To the reader: each result here is what a machine-learned model estimates the named functional would give, not a calculation or measurement. Some random noise has been added.

ML-predicted DFT-r2SCAN puts the segregation energy (final minus initial energy as the dopant leaves the semiconductor interior for the best interface site) for the titanium interstitial at the interface of ZrZn (relaxed from COD 1540230) on germanium(110) (remark: an idealized interface) at -3.1 eV.
For the work of adhesion (energy per area to part the interface into relaxed surfaces, leaving the impurity where the energy is lower) for ruthenium(0001) deposited over phosphorus at 1/4 monolayer coverage on niobium pentoxide (111) (B-type pentoxide structure) (remark: this method failed a lab check: a work of adhesion's change between two substrates), the ML-predicted r²SCAN+rVV10 value is 0.4 J/m^2.
Next is the Co_Si–S_i complex in zinc-blende Si0.5Ge0.5 (ordered alloy structure), where ML-predicted DFT-HSE06 puts the pair binding energy for neutral defects (energy released on pairing) at 0.94 eV.
In ML-predicted DFT-r2SCAN, the minimum segregation energy (interface minus semiconductor interior, at the most favourable site) associated with an extra silver atom between lattice sites at the plane of contact between Sc0.6La0.4O1.5 and silicon(001) (remark: an idealized interface; a learned potential made the glass) is -1.4 eV.
For Pt on Ge's site next to interstitial Co in zinc-blende SiGe (F-43m, an ordered alloy), we find the ML-predicted DFT-HSE06 Eb for neutral pair from neutral constituents (energy cost of separating the pair) to be about 1.5 eV.
In this work, the solute segregation energy (energy with the dopant at its preferred interface site less that with it in the semiconductor) for an interface between PdCu3 and silicon(111) containing a single chromium interstitial (remark: an idealized interface) at the ML-predicted DFT-r2SCAN level is -1.4 eV.
